Compound	Symmetry	System	Method	Remark	Result
amorphous Ge67Ta33 oxide	-	-	an ML model of a learned potential	-	mass density ρm 4.48 g/cm3
a-SiO2/a-HfO2 interface with Bi–Tm oxide interlayer (cation ratio 50:50)	-	-	ML-r²SCAN	a learned potential made the glass; this method failed a lab check; the HfO2 is largely crystalline	threshold voltage shift ΔVth -0.520 V
non-crystalline Fe79Co9B12 (at.%)	-	-	ML-r²SCAN	a learned potential made the glass	material density 7.57 g/cm3
HfGe2	C2/m	-	ML-r²SCAN	-	ΔEf -0.41 eV atom⁻¹
WSeO	P-3m1	temperature: 300	ML-r²SCAN+rVV10	-	isotopically pure average lattice thermal conductivity at 300 K (r2SCAN, BTE) 70 W/m·K
Rh(110)/single-layer SnS2 contact	-	-	ML-r²SCAN+rVV10	-	unrelaxed work of adhesion 5.01 J m⁻²
Si(111)/CaPtO3(010) heterostructure	-	-	ML-r²SCAN+rVV10 with HSE06 band edges	-	valence-band offset (Si minus CaPtO3) 1.34 eV
Ca2Ag2US6	C2/m	point defect Ca_Ag	ML-DD-RSH-CAM	further charges may be stable	acceptor ionization energy (0/−) 1.73 eV
Ca4Mg7Sb6	Im-3m	-	ML-r²SCAN	-	rigidity modulus 24.9 GPa
MgTa2O6	P3	(01-12) surface	ML-r²SCAN	-	surface energy per unit area 1.25 J m⁻²
Hf0.64Si0.28Y0.08O0.784N0.784 glass	-	-	ML-r²SCAN with HSE06's shift	a learned potential made the glass; this method failed a lab check	estimated Tauc bandgap Eg 3.59 eV
Ni7Sb16Pd7	Pmma	-	ML-r²SCAN	-	ΔEf -0.29 eV atom⁻¹